Machine-learning estimates, not calculations

crystal; space group; system; functional; result
wurtzite GaN; -; Be_Ga substitutional defect directly beside an extra Cu atom between lattice sites; ML-predicted HSE06; binding energy of the pair in charge state +1 2.07 eV
hexagonal La2O3; P-3m1; N on O's site next to interstitial C; ML-predicted HSE06; binding energy (positive if they attract) (between neutral defects) 1.85 eV
tetragonal SrTiO3; -; Ge on the Ti sublattice immediately neighbouring Se substituting for O; ML-estimated HSE06; pair binding energy for a Fermi level at the conduction band's bottom 0.13 eV
rutile SnO2; P42/mnm; In_Sn-S_O pair; ML-estimated HSE06; binding energy (positive if they attract) (Fermi level at mid-gap) 0.93 eV
β-Si3N4; -; complex of cadmium substituting for silicon and the silicon vacancy; estimated HSE06; binding energy (positive if they attract) (Cd_Si(-1) + v_Si(0) → Cd_Si–v_Si(-1)) 1.73 eV
β-Ga2O3; -; nearest-neighbor pair of interstitial Cl and Ba substituting for Ga; ML-estimated HSE06; binding energy of the +1 complex 0.73 eV
zinc-blende SiGe; -; H_i-Li_i complex, an ordered alloy; ML-predicted HSE06; stabilization energy of the pair in H_i(+1) + Li_i(+1) → H_i–Li_i(+2) -0.19 eV
cubic CdTe; -; substitutional iodine on the tellurium sublattice paired with interstitial hydrogen; surrogate HSE06; binding energy (positive if they attract) (Fermi level at the conduction band's bottom) 0.7 eV